Estimated by a model fitted to DFT

| Crystal | Space group | Case | Functional | Migration barrier [eV] |
|---|---|---|---|---|
| Ga2O3 | C2/m | Br migration by the vacancy mechanism, β-phase, on O's site, paired with a vacancy of O, charge +3 | estimated HSE | 2.19 |
| zircon-type hafnium silicate | I4₁/amd, #141 | Asᵢ migration, q=+1 | ML-predicted r²SCAN | 0.65 |
| rhombohedral lithium tantalate | R3c, #161 | Siᵢ migration, q=0 | ML-estimated r²SCAN | 0.93 |
| zinc-blende boron arsenide | F4̄3m, #216 | Pdᵢ migration, q=+1 | surrogate r²SCAN | 1.1 |